{"formula": "film of MgCl2(0001) on MgSiAs2(100)", "xc": "ML-r²SCAN+rVV10", "remark": "this method failed a lab check", "W_sep [J m-2]": 0.1}
{"formula": "Mg1 N4 Re2(221)", "sg": "Pbcn", "xc": "ML-r²SCAN", "γ_surf [J m-2]": 2.1}
{"formula": "amorphous Al24.9Mg18.8O56.2", "xc": "ML-r²SCAN", "remark": "a learned potential made the glass", "zero-frequency dielectric constant": 9}
{"formula": "junction between ZnSe and In0.0625Al0.9375As, strained to AlP (001)", "xc": "ML-HSE06 with spin–orbit coupling", "remark": "this method failed a lab check", "band offset CBM(In0.0625Al0.9375As) − CBM(ZnSe) [eV]": -0.2}
{"formula": "amorphous Ta25.6Hf9O32.7N32.7", "xc": "ML-r²SCAN+rVV10", "remark": "a learned potential made the glass", "modulus of elasticity [GPa]": 150}
{"formula": "Nb5 O8 Sb2 Sc6(100)", "sg": "C2/m", "xc": "ML-r²SCAN", "WF [eV]": 3.2}
{"formula": "Ca1 F6 Mg1 Ni1", "sg": "P-31c", "xc": "ML-r²SCAN+U", "remark": "without LO-TO splitting", "highest Γ-point phonon frequency [cm-1]": 522}
{"formula": "Ag1 F3 H6 O2 Se1", "sg": "P-1", "case": "H monovacancy", "xc": "ML-r²SCAN+rVV10 with HSE06 band edges", "remark": "further charges may be stable", "(1+/0) charge transition level above the VBM [eV]": 0.8}
{"formula": "B1 Ca1 S3", "sg": "P1", "xc": "ML-r²SCAN", "modulus of rigidity (G) [GPa]": 13}
{"formula": "film of Ta5B6(010) on Cu2O(110), fit 2", "xc": "ML-r²SCAN+rVV10", "remark": "this method failed a lab check", "W_sep [J m-2]": 3.3}
{"formula": "amorphous Ta16.7Nb5.5Ti4.2La3.9O69.7", "xc": "ML-r²SCAN with HSE06's shift", "remark": "a learned potential made the glass; this method failed a lab check", "predicted optical band gap (Tauc) [eV]": 4.4}
{"formula": "Sr4Sb2O9", "sg": "P-3c1", "xc": "ML-r²SCAN", "mean linear CTE at 300 K [×10⁻⁶ K⁻¹]": 8}